Approximate values from a learned model for real and hypothetical materials

With ML-r2SCAN, we obtain for Co3FeAs4 (Pm) an elastic constant (C66) of 102.5 GPa. Calculations on Li2AlBMo4O16 (C2/c) (at 300 K) with ML-r2SCAN yield a lattice thermal conductivity of 1.33 W/(m K). Calculations on rhombohedral RbCaN3O6 (#146) with ML-r2SCAN yield a highest polar longitudinal frequency of 1406 cm-1. Calculations on triclinic C13H9N4S3 (#2) with ML-r2SCAN+rVV10 yield a gap slope with pressure of -58 meV/GPa.